Estimated by a model fitted to DFT

compound, theory, remark, interface separation energy [J m-2]
hexagonal Nb2AlC(0001)/orthorhombic Ru5Si3(110) interface, ML-r²SCAN+rVV10, -, 5.33
Pmn21 WTe2(001) on Pm-3m TmAu(100), ML-r²SCAN+rVV10, -, 1.56
F-43m LiZnP(110) on P4/nmm ThOTe(001), ML-r²SCAN+rVV10, -, 0.32
bcc V(110)/rhombohedral GaF3(01-12) interface, ML-r²SCAN+rVV10, this method failed a lab check: work of separation, 2.14
Fm-3m PtSn2(110) on Fm-3m ZrN(100), ML-r²SCAN+rVV10, -, 1.59
tetragonal YSi2(001)/cubic LaRh2(111) interface, ML-r²SCAN+rVV10, -, 3.31
monoclinic Ni3Sn4(20-1)/cubic SrF2(111) interface, ML-r²SCAN+rVV10, this method failed a lab check: work of separation, 0.37
trigonal CaMg2Bi2(10-11)/cubic Si(100) interface, ML-r²SCAN+rVV10, -, 0.89
rock-salt TbAs(100)/tetragonal CdGeAs2(100) interface, ML-r²SCAN+rVV10, this method failed a lab check: work of separation, 0.95
orthorhombic Ir2Si(001)/tetragonal Cr5B3(001) interface, ML-r²SCAN+rVV10, -, 5.28
C40 NbGe2(0001)/cubic CuI(111)A interface, ML-r²SCAN+rVV10, this method failed a lab check: work of separation, 1.02
P-3m1 Pd3P2S8(0001) on Fd-3m Ge(111), ML-r²SCAN+rVV10, -, 0.38